Q: What does ML-r²SCAN give for monoclinic Cs5BrF4 (C2/m)?
A: The optical dielectric constant calculated with r2SCAN is 2.40.

Q: What does ML-r²SCAN give for tetragonal Tm4K5Si4O16F (I-4)?
A: The electronic dielectric constant is 3.05.

Task: estimate the ML-HSE06 result for trigonal BaGe2O4 (P3).
Answer: electronic dielectric constant 3.35

Q: What does ML-HSE06 give for trigonal Sr3Te2S (P-3m1)?
A: The electronic dielectric constant is 5.00.

Task: estimate the ML-HSE06, on the structure from r2SCAN+U result for monoclinic Os3Mn2La3O14 (C2).
Answer: high-frequency dielectric constant (HSE06) 5.98

Task: estimate the ML-HSE06 result for hexagonal Ho2NaRbO4 (P-6m2).
Answer: electronic dielectric constant 3.29

Task: estimate the ML-r²SCAN result for orthorhombic AlBiSe3 (Ama2).
Answer: optical dielectric constant calculated with r2SCAN 7.42

Q: What does ML-r2SCANh give for tetragonal BaCu2SiTe4 (I-42m)?
A: The electronic dielectric constant is 8.3.

Q: What does ML-r²SCAN give for NaPr2(SeO4)2F3 (P-1)?
A: The electronic dielectric constant is 2.86.

Q: What does ML-r²SCAN give for Sc2ZnS4 (Pnma)?
A: The optical dielectric constant calculated with r2SCAN is 6.66.

Task: estimate the ML-r2SCAN and r2SCAN+rVV10 result for orthorhombic TlLa3Se6 (Cmc21).
Answer: electronic dielectric constant 7.40

Q: What does ML-HSE06 give for monoclinic La2Ag2Te3S (C2)?
A: The electronic dielectric constant is 8.7.

Task: estimate the ML-r2SCAN and HSE06 result for BaNbO4 (C2/c).
Answer: electronic dielectric constant 3.39

Task: estimate the ML-r2SCANh result for tetragonal WPbO4 (I41/a).
Answer: electronic dielectric constant 4.33

Task: estimate the ML-r2SCAN+U and HSE06 result for monoclinic MoMgO3 (P21/c).
Answer: electronic dielectric constant 6.08

Task: estimate the ML-r²SCAN result for tetragonal GaZn2NaO4 (I-4).
Answer: optical dielectric constant calculated with r2SCAN 3.57